{"formula": "non-crystalline SiLaON (26.7 at.% Si, 10.9 at.% La, 48.1 at.% O and 14.4 at.% N)", "xc": "ML-r2SCAN meta-GGA", "remark": "a learned potential made the glass", "formation energy [eV/atom]": -2.7}
{"formula": "BaHfTeO5F2", "sg": "P21/c", "xc": "ML-HSE06 hybrid DFT", "predicted band gap [eV]": 4.9}
{"formula": "trigonal Be2Nb4V3P2O18", "sg": "P3m1", "xc": "ML-r2SCAN+U", "formation energy [eV/atom]": -2.7}
{"formula": "non-crystalline silicon zinc hafnium oxide (Zn/(Si+Zn+Hf) = 0.2, Hf/(Si+Zn+Hf) = 0.18)", "xc": "ML-r2SCAN+rVV10", "remark": "a learned potential made the glass", "formation energy [eV/atom]": -2.9}
{"formula": "orthorhombic LaScAs2Se2", "sg": "Pmc21", "xc": "ML-r2SCAN+rVV10", "formation energy [eV/atom]": -1.6}
{"formula": "interface between amorphous Sr0.7La0.3O0.84N0.21 and 4H-SiC", "xc": "ML-r2SCAN with hybrid band edges", "remark": "a learned potential made the glass; this method failed a lab check", "electron barrier [eV]": -0.8}
{"formula": "orthorhombic Ni2Te4Br", "sg": "Cmcm", "xc": "ML-HSE06 hybrid DFT", "predicted band gap [eV]": 0.0}
{"formula": "TaMoN on a 3C-SiC (001) substrate", "xc": "ML-r2SCAN meta-GGA", "interface energy [J/m²]": 0.2}
{"formula": "TlNaTe", "sg": "Pnma", "case": "Ni on Na's site", "xc": "ML-DD-RSH-CAM", "remark": "further charges may be stable", "transition level above valence band (+1/0) [eV]": 1.1}
{"formula": "hexagonal TiAlMn4", "sg": "P6/mmm", "case": "neutral aluminum vacancy (VAl), under aluminum-rich conditions", "xc": "ML-r2SCAN meta-GGA", "formation energy [eV]": 2.7}
{"formula": "orthorhombic BaSrCaP2", "sg": "Cmc21", "case": "evaluated at temperature T = 300 K", "xc": "ML-r2SCAN+rVV10", "isotopically pure lattice thermal conductivity [W/(m K)]": 1.8}
{"formula": "Ba3Ta3Ge3BC5", "sg": "Cmcm", "xc": "ML-r2SCAN meta-GGA", "predicted band gap [eV]": 0.0}
{"formula": "Ccce AuSn4(010) on P3121 Te(10-10)", "xc": "ML-r2SCAN+rVV10 with HSE06 band edges", "remark": "this method failed a lab check", "electron barrier [eV]": 0.3}
{"formula": "amorphous Sc61Sb39 oxynitride with 21% N", "xc": "an ML model of a learned potential", "density [g/cm³]": 4.6}
{"formula": "interface between amorphous InO0.91N0.39 and SiGe3", "xc": "ML-r2SCAN with hybrid band edges", "remark": "a learned potential made the glass; this method failed a lab check", "electron barrier [eV]": -1.0}
{"formula": "amorphous Si62Mg38 oxynitride with 21% N", "xc": "ML-r2SCAN+rVV10", "remark": "a learned potential made the glass", "formation energy [eV/atom]": -2.6}
{"formula": "monoclinic Mg4In7Bi", "sg": "C2/m", "xc": "ML-r2SCAN meta-GGA", "predicted band gap [eV]": 0.0}
{"formula": "fcc Pt (110)/orthorhombic Ag2GeS3 (100) interface", "xc": "ML-r2SCAN+rVV10", "remark": "this method failed a lab check", "work of separation [J/m²]": 1.8}
{"formula": "orthorhombic CeLiN2", "sg": "P212121", "xc": "ML-r2SCAN meta-GGA", "mean electron effective mass [m_e]": 13}
{"formula": "orthorhombic Ni2WO5", "sg": "Pnma", "case": "evaluated at temperature T = 300 K", "xc": "ML-r2SCAN meta-GGA", "isotopically pure lattice thermal conductivity [W/(m K)]": 5}
{"formula": "interface between largely disordered Ti3Cd and amorphous HfO2, with 2 O/nm² at the interface", "xc": "ML-r2SCAN meta-GGA", "remark": "a learned potential made the glass; this method failed a lab check", "effective work function [eV]": 3.6}
{"formula": "interface between Ni3W and amorphous HfO2", "xc": "ML-r2SCAN meta-GGA", "remark": "a learned potential made the glass", "unrelaxed work of separation [J/m²]": 2.0}
{"formula": "Ba3Sr3Zn2S2O6", "sg": "P2", "case": "P on S's site", "xc": "ML-r2SCAN with HSE06 band edges", "remark": "further charges may be stable", "transition level above valence band (0/-1) [eV]": 1.5}
{"formula": "non-crystalline Se-Ge-Sb (25 at.% Ge and 19 at.% Sb, balance Se)", "xc": "ML-r2SCAN+rVV10", "remark": "a learned potential made the glass", "Young's modulus [GPa]": 22}
{"formula": "orthorhombic Li3InF6", "sg": "Pna21", "case": "indium interstitial (In_i)", "xc": "ML-r2SCAN with HSE06 band edges", "remark": "further charges may be stable", "transition level above valence band (+1/0) [eV]": 6.9}
{"formula": "monoclinic Si3P2S10", "sg": "P21/c", "xc": "ML-r2SCAN+rVV10", "bulk modulus [GPa]": 15}
{"formula": "orthorhombic CsK2CuSiGe11", "sg": "Pnma", "xc": "ML-r2SCAN meta-GGA", "shear modulus [GPa]": 30}
{"formula": "hexagonal Mn3Ta", "sg": "P63/mmc", "case": "Ta and Mn on each other's sites, charge: 0", "xc": "ML-r2SCAN meta-GGA", "energy to exchange two nearby atoms [eV]": 0.5}
{"formula": "P-3m1 PtS2(0001) on C2/c Nb2O5(001)", "xc": "ML-r2SCAN+rVV10", "remark": "this method failed a lab check", "work of separation [J/m²]": 0.3}
{"formula": "cubic Mg2ZrSn", "sg": "Fm-3m", "case": "(3 2 0) surface", "xc": "an ML model of the study of adsorption in HSE06 (starting from r2SCAN's structures)", "adsorption energy of O by HSE06 [eV]": -2.3}
{"formula": "Sn(100) on Sn-ended SrSnO3(010) (orthorhombic perovskite structure)", "xc": "ML-r2SCAN+rVV10 with HSE06 band edges", "electron barrier [eV]": 0.7}
{"formula": "tetragonal CaAc4MgI4N4", "sg": "I4/mmm", "case": "nitrogen vacancy (VN)", "xc": "ML-DD-RSH-CAM", "remark": "further charges may be stable", "transition level above valence band (+1/0) [eV]": 2.5}